Predictions of a model fitted to DFT for real and hypothetical materials

Calculations on the lithium gallium oxide LiGa11O16 (P2/m) with ML-r²SCAN+U yield a Poisson's coefficient ν of 0.307.